Machine-learning estimates, not calculations

crystal; functional; remark; work of separation [J/m²]
P63/mmc PtSn(10-10) on Im-3m Ta(100); ML-predicted r2SCAN+rVV10; -; 3.47
film of BeS (100) on ZnWO4 (010); ML-predicted r2SCAN+rVV10; -; 1.59
P4/nmm PrOCl(001) on I-42m Cu2ZnSiTe4(001); ML-predicted r2SCAN+rVV10; -; 0.4
IrSi (011) (MnP type) with an Al (111) overlayer; ML-predicted r2SCAN+rVV10; this method has passed no lab check, and failed one on pairs that react; 2.6
Fm-3m HfN(100) on Cmcm CaTi2O4(001); ML-predicted r2SCAN+rVV10; -; 1.85
film of NbAs2 (20-1) on NiSi (001); ML-predicted r2SCAN+rVV10; -; 2.25
film of InAs (100) on CaHBr (001); ML-predicted r2SCAN+rVV10; -; 0.19
Fm-3m Co2MnSi(110) on Fm-3m Na2Se(110); ML-predicted r2SCAN+rVV10; this method failed a lab check: work of separation; 0.92
P21/c LaTaO4(100) on Fm-3m PbSe(110); ML-predicted r2SCAN+rVV10; -; 0.58
film of tetragonal MoO2 (001) on YbIn (110); ML-predicted r2SCAN+rVV10; -; 2.01
film of HfMo2 (110) on TaN (11-20) [P-6m2]; ML-predicted r2SCAN+rVV10; -; 4.64
film of Co2AlSi2 (01-11) on NiSi2 (111); ML-predicted r2SCAN+rVV10; -; 2.28
film of HoRh (110) on V5Si3 (101); ML-predicted r2SCAN+rVV10; -; 3.43
film of CoSi2 (111) on BaBr2 (001); ML-predicted r2SCAN+rVV10; this method failed a lab check: work of separation; 0.47
InTaO4 (−111) (wolframite type) with a NiAl (110) overlayer; ML-predicted r2SCAN+rVV10; this method failed a lab check: a work of adhesion's change between two substrates; 1.28
film of FeRh (110) on BaSe3 (100); ML-predicted r2SCAN+rVV10; this method failed a lab check: work of separation; 2.46
film of SrNbO3 (101) on HoN (100); ML-predicted r2SCAN+rVV10; this method failed a lab check: work of separation; 2.9
film of ilmenite-type CaSnO3 (01-12) on SrAl4O7 (100); ML-predicted r2SCAN+rVV10; -; 1.05
film of Ti3InN (100) on MnPd (001); ML-predicted r2SCAN+rVV10; -; 4.39
film of Hf2Te (001) on Pd2Ge (11-21); ML-predicted r2SCAN+rVV10; -; 1.84
Fd-3m MgSc2S4(100) on P21/m HfS3(001); ML-predicted r2SCAN+rVV10; -; 0.14
I4/mcm Pt3Ge(101) on Fm-3m Al(111); ML-predicted r2SCAN+rVV10; -; 3.7
film of TiRu (110) on PdSb2 (110); ML-predicted r2SCAN+rVV10; -; 2.99
film of Au (100) on LiGa (111); ML-predicted r2SCAN+rVV10; -; 2.03